Estimated by a model fitted to DFT

| crystal | functional | remark | work of separation [J/m²] |
|---|---|---|---|
| Zn(0001) on OsB2(210) (ruthenium diboride structure) | estimated r2SCAN+rVV10 | this method has passed no lab check, and failed one on pairs that react | 2.1 |
| film of tetragonal CuAl₂(101) on orthorhombic CrB(010) | estimated r2SCAN+rVV10 | - | 4.16 |
| film of α-Al(111) on rhombohedral MgB₉N(0001) | estimated r2SCAN+rVV10 | this method failed a lab check: work of separation | 2.45 |
| film of hexagonal Na₃P(101̄0) on orthorhombic SrCO₃(100) | estimated r2SCAN+rVV10 | - | 0.85 |
| film of orthorhombic FeAl₃Si₂(001) on monoclinic Ni₃Sn₄(001) | estimated r2SCAN+rVV10 | - | 2.37 |
| film of B2 TiRe(110) on rhombohedral RbLaS₂(101̄1) | estimated r2SCAN+rVV10 | this method failed a lab check: work of separation | 1.64 |
| film of C40 NbGe₂(101̄0) on CsCl-type SmRh(110) | estimated r2SCAN+rVV10 | - | 3.05 |
| film of monoclinic Ni₃Sn₄(201̄) on rhombohedral BiAlO₃(112̄0) | estimated r2SCAN+rVV10 | this method failed a lab check: work of separation | 1.19 |